Estimates, from a fitted model

For each compound: ML-estimated atomic volume [Å³ per atom]; ML-estimated total thermal conductivity [W/(cm K)]; ML-estimated melting temperature [K]
BaRh2O4 is 13.72, 0.0447, 1730
GeSb2 is 27.1, 0.088, 802
S8SnTi6 is 17.72, 0.0171, 1698
In2C15I2N8O is 19.75, 0.0298, 583
Na2SnHgSe4 is 26.6, 0.0060, 919
Pb10Ga3I3O13 is 20.8, 0.0105, 1145
RbTbO2 is 17.32, 0.0323, 2107
K2Zn3Ge2S8 is 23.9, 0.0145, 1084